Values estimated by a neural network:

[ML-DFT (r2SCAN)] GaMg2Zn (Cmcm, #63), Mg_Ga + Ga_Mg antisite pair, charge: 0: energy to exchange two nearby atoms = 0.69 eV
[ML-DFT (r2SCAN)] (1 1 1) Ga2Ti9Zn surface (P4/mmm, #123): work function = 3.79 eV
[ML-r2SCAN+rVV10 with HSE06 band edges] monolayer ZrSe3 on TiSe2 (remark: this method failed a lab check): electron barrier = 0.81 eV
[ML-DFT (r2SCAN)] B10Cr4Sc (P6/mmm, #191): bulk modulus = 233 GPa
[ML-HSEsol] As2Ca5O9 (P2_1, #4): predicted band gap = 4.58 eV
[ML-hybrid DFT (HSE06)] Ba2GaLiO4 (P3_221, #154): predicted band gap = 5.12 eV
[ML-r2SCAN+rVV10] In(101) (I4/mmm) on Lu2Si2O7(110) (C2/m) (remark: this method failed a lab check): work of separation = 0.50 J/m²
[ML-DFT (r2SCAN)] amorphous Si91Hf9 oxide (remark: a learned potential made the glass): static dielectric constant = 4.39
[ML-DFT (r2SCAN)] Zn6In4CuNiPt2 (P63/mmc): plasma frequency = 5.69 eV
[ML-DFT (r2SCAN)] Ti4Ni3Cu (P2), (010) surface: adsorption energy of S by r2SCAN = -3.31 eV
[ML-r2SCAN+rVV10] a-B26.1La16.7O42.9N14.3 (remark: a learned potential made the glass): formation energy = -2.63 eV/atom
[ML-DFT (r2SCAN)] film of Ti3Cu on a-SiO2 (remark: a learned potential made the glass; this method failed a lab check): effective work function = 3.83 eV
[ML-DFT (r2SCAN)] (2 0 -1) magnesium niobate surface (C2/c, #15): ionization potential = 8.16 eV
[ML-r2SCAN+rVV10 with HSE06 band edges] film of Sb(0001) on ZrO2(210) (polar orthorhombic hafnia type): electron barrier = 2.46 eV
[ML-hybrid DFT (HSE06)] gallium(III) nitride (P6_3mc, #186), Si incorporated on the N sublattice (Si_N) (remark: further charges may be stable): transition level above valence band (0/-1) = 1.82 eV
[ML-r2SCAN+rVV10 with HSE06 band edges] LaSeF(0001) (P6_3/mmc) covered by Sb(0001) (R-3m) (remark: this method failed a lab check): electron barrier = 1.14 eV
[ML-r2SCAN with HSE06 band edges] Ca3SiO (Pnma), P on Si's site (remark: further charges may be stable): transition level above valence band (+1/0) = 0.63 eV
[ML-hybrid DFT (HSE06)] GaAsSe4 (P21/c): predicted band gap = 1.87 eV
[ML-r2SCAN+rVV10] (1 1 0) BaCaMgSe3 surface (Cmcm, #63): ionization potential = 4.88 eV
[ML-DFT (r2SCAN)] Mn2NbAg2 (P4/mbm), (301) surface: work function = 4.06 eV
[ML-r2SCAN+rVV10] amorphous zinc boron oxide (Zn0.5B0.5O1.25) (remark: a learned potential made the glass): formation energy = -2.12 eV/atom
[ML-r2SCAN+rVV10] C2H11Br9O8 (Cc, #9): hole mass = 8.8 m_e
[ML-DFT (r2SCAN)] BaV11N6H2 (Imm2): predicted band gap = 0.00 eV
[ML-DFT (r2SCAN)] Al2La4O9 (P2_1/c, #14), Al_La + La_Al antisite pair, charge: 0: energy to exchange two nearby atoms = 4.22 eV
[ML-r2SCAN+D3] amorphous Si30Sb4Se66 (remark: a learned potential made the glass): formation energy = -0.36 eV/atom
[ML-DFT (r2SCAN)] AsW (Cmcm, #63): mean linear thermal expansion at 300 K = 7.6 ppm/K
[ML-hybrid DFT (HSE06)] BGO (I-43d, #220), N incorporated on the O sublattice (N_O) (remark: further charges may be stable): transition level above valence band (0/-1) = 1.68 eV
[ML-hybrid DFT (HSE06)] O3Sr2Zn (Imm2, #44): electronic permittivity = 3.58
[ML-r2SCAN+rVV10] AgBaLiS4Si (I-4, #82): electron effective mass = 0.43 m_e
[an ML model of a learned potential] a-Si25.1Ta7.5O64N3.4: density = 3.37 g/cm³
[ML-r2SCAN+rVV10 with HSE06 band edges] LiBr(100) (Fm-3m)/SiO2(001) (I-42d): valence offset (film less substrate) = 2.61 eV
[ML-PBE0] tin(IV) selenide (P2_1/c, #14), Fe incorporated on the Sn sublattice (Fe_Sn) (remark: further charges may be stable): transition level above valence band (0/-1) = 0.66 eV